ML-DFT-r2SCAN gives monoclinic LaO9Sb3 (P21/m) a net magnetization of 0.000 μ_B/atom.
ML-r2SCAN+U predicts that rhombohedral CuF6Mn (R-3) has a θD (from mean phonon frequency) of 596 K.
ML-DFT-r2SCAN gives BaSnSi2O6 (Cmcm) a C13 of 47 GPa.
ML-DFT-r2SCAN gives orthorhombic In3La2Y2 (Cmmm) a solar absorptivity of the opaque material of 40.5 %.
ML-r2SCAN+rVV10 predicts that orthorhombic La2Te5Zr (Pnma) has an energy separation between the two highest valence bands of 0.188 eV.
ML-r2SCAN+U predicts that SrGdMnTaO6 (Pc) has a predicted minimum vertical gap between the valence and conduction bands of 3.20 eV.
ML-DFT-r2SCAN gives Li4WO2N2 (P-1) a C13 of 41 GPa.
ML-r2SCAN+rVV10 gives monoclinic Br12MgNa3SmSr2 (P21/c) a density ρ of 3.94 g/cm3.